Calculated results with some random noise added

GaAs in F-43m, P migration by the vacancy mechanism, zinc-blende, on As's site, paired with a vacancy of As, charge -1 by approximate r²SCAN -> migration barrier (in all three dimensions) 1.85 eV
β-silicon nitride in P63/m, No. 176, (Ti_Si + C_Si) complex by approximate HSE -> binding energy (positive if they attract) (C_Si(0) + Ti_Si(0) → C_Si–Ti_Si(0)) 0.45 eV
CaF2 in Fm-3m, Ga migration by the vacancy mechanism, fluorite-type, on Ca's site, paired with a vacancy of Ca, charge -1 by approximate r²SCAN -> migration barrier (in all three dimensions) 1.14 eV
wurtzite aluminum nitride, (Va_Al + Be_Al) complex by approximate HSE (remark: Be_Al–v_Al can rearrange into a lower defect; v_Al can rearrange into a lower defect) -> binding energy (positive if they attract) (Be_Al(-1) + v_Al(-1) → Be_Al–v_Al(-2)) 0.26 eV
anatase TiO2 in I41/amd, vacancy of O next to a vacancy of Ti by approximate HSE -> binding energy (positive if they attract) (v_O(+2) + v_Ti(-4) → v_O–v_Ti(-2)) 1.71 eV
C in Fd-3m, B on C's site next to a vacancy of C by approximate HSE -> binding energy (positive if they attract) (B_C(-1) + v_C(+2) → B_C–v_C(+1)) 3.25 eV
c-indium sesquioxide, (N_O + Ga_In) complex by approximate HSE -> binding energy (positive if they attract) (Ga_In(0) + N_O(0) → Ga_In–N_O(0)) 0.32 eV
cubic boron arsenide, (Si_As + Be_B) complex by approximate HSE -> binding energy (positive if they attract) (between neutral defects) -0.1 eV